Surrogate-model predictions

Compound & Symmetry & System & Theory & Remark & Result \\
\hline
corundum (Al2O3) & - & N on the O sublattice in the first coordination shell of one P atom in place of a host Al atom & ML-estimated HSE06 & - & neutral complex dissociation energy 3.35 eV \\
cubic Sc2O3 & Ia-3 & Ge_Sc-S_O complex & ML-predicted HSE06 & shallow levels aren't counted & -1/-3 level, VBM-referenced 5.38 eV \\
MoS2 & P63/mmc & interstitial Ba, q = +2, bulk 2H & estimated HSE06 & - & long-range migration barrier 1.39 eV \\
ferroelectric orthorhombic HfO2 & - & N on O's site next to Sn on Hf's site & surrogate HSE06 & shallow levels aren't counted & +5/+3 level relative to the VBM 1.04 eV \\
diamond & - & Cl on C's site next to Ge on C's site & estimated HSE06 & shallow levels aren't counted & +3/+2 level relative to the VBM 0.94 eV \\
InP & F-43m & interstitial K in the +1 charge state, zinc-blende & ML-r2SCAN & - & diffusion barrier 1.21 eV \\
In0.5Ga0.5As, with In and Ga in alternate (001) planes (the real alloy is mostly random) & - & nearest-neighbour pair of the Ti-on-In substitution and an empty As lattice site & estimated HSE06 & shallow levels aren't counted & +2/0 charge-state transition energy above the VBM 0.48 eV \\
crystalline InGaZnO4, with Ga and Zn ordered in rows & - & Hf atom occupying a Ga site paired with substitutional Na on the In sublattice & estimated HSE06 & - & pair binding energy at total charge +1 0.24 eV \\